Approximate values from a learned model for possibly hypothetical materials (not first-principles results)

| formula | symmetry | system | method | work function [eV] |
|---|---|---|---|---|
| hexagonal Mg₂Si₃Ga (112̄2) surface | P6₃/mmc | - | ML-r²SCAN | 4.11 |
| tetragonal Rh₅Al₄Si (110) surface | P4/mmm | - | ML-r²SCAN | 4.96 |
| cubic Al₃Si (211) surface | Pm3̄m | - | ML-r²SCAN | 4.16 |
| Ce2Ba2Ga | P4/mbm | (210) surface | ML-r²SCAN | 2.56 |